These calculated values have been blurred a little, so none is exact

Calculations on Ta substituting for Hf in the first coordination shell of one Sr atom in place of a host Hf atom in ferroelectric orthorhombic HfO2 with approximate HSE06 (remark: some electrons of Sr_Hf–Ta_Hf(-4) may be the host's own) yield a ε(-2/-4) − E_V of 5.47 eV.

Calculations on Al on B's site next to B on N's site in hexagonal BN with approximate HSE06 (remark: B_N(+1) may not be converged) yield an energy gain upon Al_B(0) + B_N(+1) → Al_B–B_N(+1) of 1.52 eV.

With approximate HSE06, we obtain for Ga at a site normally held by Si with the Sc_Si substitutional defect as its nearest neighbour in 4H-SiC a location of ε(0/-1) above the valence band edge of 0.34 eV.

With approximate HSE06, we obtain for magnesium on the hafnium site paired with a Sr_Hf substitution in Hf0.5Zr0.5O2 in hafnia's polar orthorhombic form, with Hf and Zr in alternate (001) planes (remark: the host may rearrange around Mg_Hf–Sr_Hf(-2)) a transition level for -2/-4 relative to the VBM of 2.07 eV.

With approximate HSE06, we obtain for a vacancy of Cu next to a vacancy of Cu in Cu2O (space group Pn-3m) (remark: the host may rearrange around v_Cu–v_Cu(-1)) a 0/-1 thermodynamic level below the CBM of 2.15 eV.

Calculations on interstitial F next to interstitial H in crystalline InGaZnO4, with Ga and Zn ordered in rows with approximate HSE06 (remark: F_i can rearrange into a lower defect) yield a binding energy for F_i(-1) + H_i(+1) → F_i–H_i(0) of 0.87 eV.

Calculations on C on the Al sublattice next to a vacancy left by a missing Al atom in alpha-Al2O3 (space group R-3c) with approximate HSE06 (remark: v_Al can rearrange into a lower defect) yield a binding energy for all-neutral constituents of 5.5 eV.

Calculations on the C_i-F_i complex in silicon with approximate HSE06 (remark: at or just beyond a band edge in HSE06) yield a transition level above valence band (+2/0) of 0.07 eV.

Calculations on C on O's site next to Li on Ga's site in β-Ga2O3 with approximate HSE06 (remark: C_O–Li_Ga(-1) has rearranged away from the named sites; C_O–Li_Ga(-2) has rearranged away from the named sites) yield a position of the -1/-2 level above the VBM of 4.23 eV.

With approximate HSE06, we obtain for the Co interstitial in charge state +1 in Y2O3 (bixbyite, unpaired electrons: 2) a migration barrier (in all three dimensions) of 1.4 eV.

With approximate r2SCAN, we obtain for substitutional Cl on the O sublattice diffusing with a O vacancy, q = +3 in hafnon, HfSiO4 a rate-limiting migration barrier (in all three dimensions) of 3.31 eV.

Calculations on C on O's site next to interstitial Cu in α-quartz SiO2 with approximate HSE06 yield a binding energy (positive if they attract) (C_O(-2) + Cu_i(+1) → C_O–Cu_i(-1)) of 3.66 eV.